monoclinic Tl<sub>2</sub>CrNp<sub>3</sub>O<sub>12</sub> in C2/m by ML-HSE06 → estimated least direct gap 2.68 eV
monoclinic SmZn<sub>3</sub>Cd<sub>3</sub>AgTe<sub>6</sub>S<sub>2</sub> in P2<sub>1</sub> by ML-HSE06 (remark: 4f levels left out) → estimated least direct gap 1.83 eV
tetragonal Sr<sub>2</sub>Ca<sub>2</sub>BiBr<sub>5</sub> in P4/nbm by ML-r²SCAN+rVV10 → estimated least direct gap 1.53 eV
tetragonal BaSrCa<sub>2</sub>H<sub>8</sub> in P4/nmm by ML-r2SCAN → estimated least direct gap 2.55 eV
Mn2V3O8 in C2/m by ML-GW (G0W0 from r²SCAN) → estimated least direct gap 1.44 eV
Ac2TiP2N6 in R-3m by ML-HSE06 → estimated least direct gap 2.36 eV
Ce2YO3F3 in P4/mbm by ML-HSE06 → estimated least direct gap 3.34 eV
monoclinic LaGaGe<sub>2</sub>S<sub>7</sub> in P2<sub>1</sub>/c by ML-r2SCAN → estimated least direct gap 2.59 eV
rhombohedral NaScSe<sub>2</sub> in R-3m by ML-r²SCAN+rVV10 → estimated least direct gap 2.57 eV
BaSrNp2F10 in P21 by ML-HSE06 → estimated least direct gap 3.81 eV
tetragonal Ac<sub>2</sub>Co<sub>2</sub>O<sub>3</sub>Se<sub>2</sub> in I4/mmm by ML-HSE06 → estimated least direct gap 2.98 eV
cubic Cs<sub>2</sub>SrMnF<sub>6</sub> in Fm-3m by ML-HSE06 → estimated least direct gap 5.50 eV
orthorhombic Al<sub>3</sub>RuO<sub>6</sub> in Pccn by ML-HSE06 → estimated least direct gap 2.10 eV
triclinic Yb<sub>2</sub>Nb<sub>2</sub>Te<sub>3</sub>Se<sub>2</sub>S<sub>2</sub> in P-1 by ML-r²SCANh → estimated least direct gap 0.61 eV
KMn3O7 in C2/m by ML-r²SCAN+U → estimated least direct gap 0.92 eV
KNaTe2O4 in Cmcm by ML-r²SCAN+U → estimated least direct gap 2.25 eV